# Machine-learning estimates for materials that may not exist

Within ML-r²SCAN, the (Pt_Be + Be_Pt) defect complex in cubic PtBe in P2_13 (charge: 0) is found to have a formation energy of a close antisite pair of 2.3 eV.

Within ML-r²SCAN, the (Si_Pd + Pd_Si) defect complex in tetragonal AcPd5Si in P4/mmm (charge: 0) is found to have a formation energy of a close antisite pair of 2.2 eV.

Within ML-r²SCAN+rVV10, the (S_Se + Se_S) defect complex in hexagonal Mo2SeS3 in P-6m2 (charge: 0) is found to have a formation energy of a close antisite pair of -0.2 eV.

The (Ge_Ba + Ba_Ge) defect complex in monoclinic BaGe2O5 in C2/c (charge: 0) was studied in ML-r²SCAN, where its formation energy of a close antisite pair equals 5.7 eV.

Within ML-r²SCAN, the (Ta_Sr + Sr_Ta) defect complex in monoclinic SrTa2O6 in P2_1/c (charge: 0) is found to have a formation energy of a close antisite pair of 4.9 eV.

Within ML-r²SCAN, Ca and Ba on each other's sites in BaCa3Au in Pm-3m (charge: 0) is found to have a formation energy of a close antisite pair of 0.2 eV.

Ga and K on each other's sites in KNa3Ga4Se6 in C2/m (charge: 0) was studied in ML-r²SCAN+rVV10, where its formation energy of a close antisite pair equals 1.7 eV.

Mo and S on each other's sites in BaMo3W3S8 in P-1 (charge: 0) was studied in ML-r²SCAN, where its formation energy of a close antisite pair equals 5.8 eV.

Within ML-r²SCAN, the (O_Hg + Hg_O) defect complex in monoclinic Hg2MoO4 in P2_1/c (charge: 0) is found to have a formation energy of a close antisite pair of 3.0 eV.

The (In_Pd + Pd_In) defect complex in tetragonal Hf2Pd2In in P4/mbm (charge: 0) was studied in ML-r²SCAN, where its formation energy of a close antisite pair equals 1.7 eV.

Within ML-r²SCAN+rVV10, the (Cd_Zn + Zn_Cd) defect complex in tetragonal CdZnTe2 in I-42d (charge: 0) is found to have a formation energy of a close antisite pair of 0.0 eV.

Within ML-r²SCAN, the (Ti_Nb + Nb_Ti) defect complex in hexagonal Nb4TiC3 in P6_3/mmc (charge: 0) is found to have a formation energy of a close antisite pair of -0.1 eV.

Within ML-r²SCAN+rVV10, the (Se_Tl + Tl_Se) defect complex in monoclinic Tl2Se2S5 in P2_1/c (charge: 0) is found to have a formation energy of a close antisite pair of 1.0 eV.

Within ML-r²SCAN, the (Zn_Cu + Cu_Zn) defect complex in tetragonal Y2Zn12GaCu12 in P4_2/nmc (charge: 0) is found to have a formation energy of a close antisite pair of -0.1 eV.

The (Ag_Pd + Pd_Ag) defect complex in tetragonal Mg8Ag8BPd8 in P4/mmm (charge: 0) was studied in ML-r²SCAN, where its formation energy of a close antisite pair equals -0.1 eV.

Within ML-r²SCAN+U, the (K_Se + Se_K) defect complex in orthorhombic KY(SeO3)2 in Pnma (charge: 0) is found to have a formation energy of a close antisite pair of 3.1 eV.